Estimates for ideal, clean interfaces

Task: estimate the ML-predicted r2SCAN+rVV10 result for the YPd3 (111)/ScPd3 (111) interface.
Answer: work of interfacial separation 3.75 J m⁻²

Task: estimate the ML-predicted r2SCAN+rVV10 result for Cu3Au (111) on top of C-terminated antiperovskite-structured Ti3AlC (001) (remark: this method has passed no lab check, and failed one on pairs that react).
Answer: work of separation (WoS) 2.81 J m⁻²